Surrogate-model predictions

Compound & Method & Remark & Ideal work of separation [J/m2] \\
\hline
Si (100) grown on Li$_{2}$S (110) & ML-r2SCAN+rVV10 & this method failed a lab check & 0.96 \\
HfSi$_{2}$ (021) grown on Ge (110), fit 3 & ML-r2SCAN+rVV10 & this method failed a lab check & 1.84 \\
MgAl$_{2}$O$_{4}$ (110) grown on SnTe (100) & ML-r2SCAN+rVV10 & this method failed a lab check & 0.70 \\
SrHg (110) grown on Ir (100) & ML-r2SCAN+rVV10 & this method failed a lab check & 3.10 \\
Pd$_{2}$Si (10$\bar{1}$0) grown on LaOF (100), fit 2 & ML-r2SCAN+rVV10 & this method failed a lab check & 1.10 \\
hexagonal BN (0001) grown on GeSb$_{2}$Te$_{4}$ (0001) & ML-r2SCAN+rVV10 & this method failed a lab check & 0.29 \\
Hf$_{3}$AlN (021) grown on LaGaO$_{3}$ (100) & ML-r2SCAN+rVV10 & this method failed a lab check & 2.85 \\
R-3 MgTiO3(0001) on C2/c CaAl4O7(100) & ML-r2SCAN+rVV10 & this method failed a lab check & 1.68 \\
Cu$_{2}$SnS$_{3}$ (010) grown on Ca$_{4}$As$_{2}$O (001) & ML-r2SCAN+rVV10 & this method failed a lab check & 0.98 \\
Pnma GeS(100) on Fm-3m BaS(100) & ML-r2SCAN+rVV10 & this method failed a lab check & 0.46 \\
Mo$_{5}$Si$_{3}$ (110) grown on MgI$_{2}$ (0001) & ML-r2SCAN+rVV10 & this method failed a lab check & 0.44 \\
YZn (110) grown on ZnSnSb$_{2}$ (100) & ML-r2SCAN+rVV10 & this method failed a lab check & 1.65 \\
Dy (10$\bar{1}$0) grown on Cd (0001) & ML-r2SCAN+rVV10 & this method failed a lab check & 2.06 \\
V$_{3}$Si (100) grown on Ta$_{2}$C (0001) & ML-r2SCAN+rVV10 & this method failed a lab check & 5.03 \\
SrZn$_{2}$As$_{2}$ (10$\bar{1}$1) grown on Sr$_{2}$Si (100), fit 2 & ML-r2SCAN+rVV10 & this method failed a lab check & 1.02 \\
AlTi$_{4}$N$_{3}$ (0001) grown on CsICl$_{2}$ (01$\bar{1}$2) & ML-r2SCAN+rVV10 & this method failed a lab check & 2.84 \\